compound & theory & remark & electron barrier [eV] \\
\hline
P63/mmc Ti(10-10) on Cmcm Ta3N5(001) & ML-r2SCAN+rVV10 with HSE06 band edges & this method failed a lab check & 0.08 \\
Fm-3m Pt(111) on P63/mmc RbNbS2(0001) & ML-r2SCAN+rVV10 with HSE06 band edges & this method failed a lab check & 1.38 \\
Pm-3m HoHg(110) on P-4m2 InGaAs2(100) [zincblende (110)] & ML-r2SCAN+rVV10 with HSE06 band edges & this method failed a lab check; 4f levels left out & -0.10 \\
P$\bar{3}$m1 Ge$_2$Sb$_2$Te$_5$(0001) covered by P6$_3$/mmc AuSn(10$\bar{1}$1) & ML-r2SCAN+rVV10 with HSE06 band edges & this method failed a lab check & 0.02 \\